Approximate values: calculated results with some random noise added.

Within the approximate DFT-HSE06 approximation, the binding energy of the complex (neutral pair from neutral constituents, positive if bound) for the H$_{\mathrm{i}}$–Ga$_{\mathrm{Hf}}$ pair in hafnium zirconate (Pc, No. 7, chemically ordered alloy) takes the value about 4.9 eV.
Next is the B$_{\mathrm{Si}}$–B$_{\mathrm{Si}}$ pair in quartz (silicon(IV) oxide) (P3$_2$21, No. 154) (remark: the host may rearrange around B_Si–B_Si(0)), where approximate DFT-HSE06 puts the binding energy of the complex (neutral pair from neutral constituents, positive if bound) at about 1.65 eV.
In the approximate DFT-HSE06 description of the V$_{\mathrm{Hf}}$–P$_{\mathrm{Si}}$ pair in zircon-type hafnium(IV) silicate (remark: P_Si–v_Hf can rearrange into a lower defect), the binding energy of the complex (neutral pair from neutral constituents, positive if bound) is about 5.2 eV.
The table lists the approximate DFT-HSE06 binding energy of the complex (neutral pair from neutral constituents, positive if bound) for the V$_{\mathrm{Ga}}$–Be$_{\mathrm{Ga}}$ pair in gallium(III) antimonide (remark: Be_Ga–v_Ga(-1) may not be converged) as about -0.16 eV.
Next is B on Si's site next to P on C's site in 4H-SiC (P63mc) (remark: B_Si–P_C(0) can rearrange into a lower defect), where approximate DFT-HSE06 puts the binding energy of the complex (neutral pair from neutral constituents, positive if bound) at 4.93 eV.
As for the Cl$_{\mathrm{O}}$–Ca$_{\mathrm{Al}}$ pair in α-aluminium oxide (R-3c, No. 167), the binding energy of the complex (neutral pair from neutral constituents, positive if bound) with approximate DFT-HSE06 comes out at 8.19 eV.
With the approximate DFT-HSE06 functional, the binding energy of the complex (neutral pair from neutral constituents, positive if bound) for the V$_{\mathrm{O}}$–Mg$_{\mathrm{Ti}}$ pair in anatase (titanium(IV) oxide) works out to 5.68 eV.
What does approximate DFT-HSE06 give for the binding energy of the complex (neutral pair from neutral constituents, positive if bound) of Hf on Al's site next to Hf on Al's site in rhombohedral LaAlO3 (R-3c) (remark: the host may rearrange around Hf_Al–Hf_Al(0))? about 1.1 eV.
Using approximate DFT-HSE06, we find that the binding energy of the complex (neutral pair from neutral constituents, positive if bound) for the Zn$_{\mathrm{Ga}}$–Ga$_{\mathrm{Zn}}$ pair in indium gallium zinc oxide (P2/m, No. 10, chemically ordered alloy) is 2.59 eV.
Property: binding energy of the complex (neutral pair from neutral constituents, positive if bound); system: N on Ge's site next to S on Ge's site in diamond-cubic Ge (Fd-3m); approximate DFT-HSE06 value: about 2.3 eV.
The entry for the Zr$_{\mathrm{Hf}}$–F$_{\mathrm{O}}$ pair in hafnium dioxide (Pca2$_1$, No. 29) records the approximate DFT-HSE06 binding energy of the complex (neutral pair from neutral constituents, positive if bound) as about 0.01 eV.
The approximate DFT-HSE06 prediction for the binding energy of the complex (neutral pair from neutral constituents, positive if bound) of the S$_{\mathrm{C}}$–Mg$_{\mathrm{Si}}$ pair in 4H-carborundum (P6$_3$mc, No. 186) is 6.13 eV.
What does approximate DFT-HSE06 give for the binding energy of the complex (neutral pair from neutral constituents, positive if bound) of C on S's site next to W on Mo's site in 2H-MoS2 (P63/mmc)? about -0.3 eV.
The approximate DFT-HSE06 data give the binding energy of the complex (neutral pair from neutral constituents, positive if bound) for the N$_{\mathrm{C}}$–Cl$_{\mathrm{C}}$ pair in 4H-carborundum as about 0.95 eV.
When the Si$_{\mathrm{C}}$–Si$_{\mathrm{C}}$ pair in cubic diamond (carbon) is treated with approximate DFT-HSE06, the binding energy of the complex (neutral pair from neutral constituents, positive if bound) is about -3.06 eV.
